ML-r2SCAN+rVV10 gives Ba₂KSb₃Sr₂ in Pnma an effective mass of holes of 0.84 m_e. ML-r2SCAN predicts that Lu6GePd2O15 in Pc has an effective mass of holes of 6.3 m_e. ML-r2SCAN+U gives CdAs2(P2O7)2 in I-4 an effective mass of holes of 4.8 m_e. ML-r2SCAN+rVV10 gives ordered Hg₀.₃₇₅Cd₀.₁₂₅Zn₀.₅Se in P4̄ an effective mass of holes of 0.64 m_e. ML-r2SCAN+rVV10 predicts that Mo₂O₁₁Sb₂ in R32 has an effective mass of holes of 7.2 m_e. ML-r2SCAN gives InO₈PaV₂ in I4̄ an effective mass of holes of 4.2 m_e. ML-r2SCAN gives CaHfO₈P₂ in Fmmm an effective mass of holes of 2.97 m_e. ML-r2SCAN+U predicts that AuSnMoO6 in P42nm has an effective mass of holes of 3.6 m_e. ML-r2SCAN+rVV10 gives Cs2PTe5 in P-1 an effective mass of holes of 0.90 m_e. ML-r2SCAN+U predicts that MnGaGeO5 in Pnnm has an effective mass of holes of 4.3 m_e. ML-r2SCAN+rVV10 predicts that RbTlCaCl4 in I4mm has an effective mass of holes of 3.23 m_e. ML-r2SCAN+rVV10 gives CdK₂Po₂Se₅Zr in P2/m an effective mass of holes of 0.46 m_e. ML-r2SCAN+rVV10 predicts that C22H18N4O4 in P-1 has an effective mass of holes of 7.9 m_e. ML-r2SCAN+U predicts that Fe₃O₁₀P₂Sb in Cmc2₁ has an effective mass of holes of 21.5 m_e. ML-r2SCAN+rVV10 gives Bi₃KLi₂Se₆ in C2/m an effective mass of holes of 0.69 m_e. ML-r2SCAN gives KS₄Tc in I4₁/a an effective mass of holes of 2.82 m_e. ML-r2SCAN+rVV10 gives Ba3CeScS6 in R-3c an effective mass of holes of 33 m_e. ML-r2SCAN+rVV10 gives B₂S₃ in Cmcm an effective mass of holes of 0.95 m_e. ML-r2SCAN predicts that Ca₂O₇Ta₂ in C2/m has an effective mass of holes of 2.86 m_e. ML-r2SCAN+U predicts that CoMnO₆SrTi in Cm has an effective mass of holes of 4.8 m_e. ML-r2SCAN predicts that Mg₃N₄Y₂ in P6₃/mmc has an effective mass of holes of 0.97 m_e. ML-r2SCAN gives F₈MgNi₂ in P1̄ an effective mass of holes of 7.5 m_e. ML-r2SCAN+rVV10 predicts that Br₈K₂Mg₃ in C2/m has an effective mass of holes of 4.3 m_e. ML-r2SCAN+rVV10 gives ordered Ba₄Br₄.₅Cl₁.₅O in P4̄2₁c an effective mass of holes of 12.0 m_e. ML-r2SCAN gives KGd(CO3)2 in Pmc21 an effective mass of holes of 4.2 m_e. ML-r2SCAN+rVV10 predicts that C₁₄H₁₈ClBO₃ in P1̄ has an effective mass of holes of 10.2 m_e. ML-r2SCAN+rVV10 gives Cs2TlScBr6 in P21/c an effective mass of holes of 1.14 m_e. ML-r2SCAN+rVV10 predicts that GaGeS in R-3m has an effective mass of holes of 0.307 m_e. ML-r2SCAN+rVV10 predicts that Ba3As2 in Ia-3 has an effective mass of holes of 4.3 m_e. ML-r2SCAN+U predicts that Pb2MnSO6 in Pnma has an effective mass of holes of 4.3 m_e. ML-r2SCAN predicts that Cu₆S₂Te in C2/c has an effective mass of holes of 0.52 m_e. ML-r2SCAN predicts that CoHfN₇Sc₂Zn₄ in C2/c has an effective mass of holes of 1.14 m_e.